monoclinic ClI2Zn (C2), (001) surface / ML-r2SCAN / surface energy per unit area: 0.1 J m⁻²
Ni2B on top of InGaAs2 (001) / ML-r2SCAN with HSE06 band edges (remark: this method failed a lab check) / n-type SBH: 0.0 eV
rhombohedral NiS (11-20) on cubic ZrN (100) / ML-r2SCAN+rVV10 (remark: this method failed a lab check) / ideal work of separation (W_sep): 2.3 J m⁻²
amorphous ZrO2–Al2O3–HfO2 (60.4 mol% ZrO2, 18.3 mol% Al2O3, 21.3 mol% HfO2) / ML-r2SCAN with HSE06's shift (remark: a learned potential made the glass; this method failed a lab check) / estimated Tauc optical gap: 5.3 eV
monolayer arsenene on Sn(100) / ML-r2SCAN+rVV10 with HSE06 band edges (remark: this method failed a lab check) / n-type SBH: 0.7 eV
interface of ZnMgTe (Zn content 75%) with In0.5Al0.5As0.8125P0.1875 on a (001) Zn0.125Cd0.875Se substrate / ML-HSE06 + spin-orbit coupling (remark: this method failed a lab check) / conduction band offset (In0.5Al0.5As0.8125P0.1875 relative to Zn0.75Mg0.25Te): -0.9 eV
interface of SrZr0.5Ti0.5O3 with KNbO3 on a (001) PbSn0.75Ti0.25O3 substrate / an ML model of a dielectric-dependent hybrid + spin-orbit coupling (remark: this method failed a lab check) / conduction band offset (KNbO3 relative to SrZr0.5Ti0.5O3): -1.4 eV
tetragonal BiCaMg2N (P4/mmm), (103) surface / ML-r2SCAN / workfunction: 3.3 eV
monoclinic AuCs2CuSTe2 (P2/c), diffusion of interstitial gold, ion charge: 1, path: the easiest / ML-r2SCAN on a learned potential's paths / E_m: 0.3 eV
largely disordered CaNb/a-Al2O3 / ML-r2SCAN (remark: a learned potential made the glass) / unrelaxed work of separation: 3.6 J m⁻²
rhombohedral BaO6RbTaTi (R3m) / ML-r2SCAN / hole effective mass: 2.5 m0
monoclinic Te3TiZn (Cm) / ML-r2SCAN / estimated band gap: 0.0 eV
tetragonal P2SbSn3 (I4/mmm), (310) surface / ML-r2SCAN+rVV10 / workfunction: 4.4 eV
amorphous Co17Si78H5 (at.%, ρ = 2.336 g/cm³) / ML-r2SCAN (remark: a learned potential made the glass) / total dielectric constant (electronic + ionic): 18
tetragonal Be2GeP4Si (I-4), aluminum-for-beryllium substitution (Al_Be), at the chemical potential limit most favorable to the defect / ML-r2SCAN with HSE06 band edges (remark: further charges may be stable) / formation energy ΔE_f with the Fermi level at the center of the bandgap: 0.1 eV
Pt2Si on top of ZnS (001) / ML-r2SCAN / interfacial energy per unit area (γ_int): 1.3 J m⁻²